Predictions of a model fitted to DFT for known or invented materials (not first-principles results).

At the ML-r2SCAN level, YCdCuSi2 (I-4m2) shows a shear modulus μ of 50 GPa.
According to ML-r2SCAN+rVV10, Bi6B8Te12AsP5 (P-3m1) has a shear modulus μ of 26.0 GPa.
At the ML-r2SCAN+rVV10 level, Ca8Si7Ag16GeTe24Se8 (P1) shows a shear modulus μ of 11.3 GPa.
According to ML-r2SCAN+rVV10, Tl3SeI7 (P3m1) has a shear modulus μ of 5.3 GPa.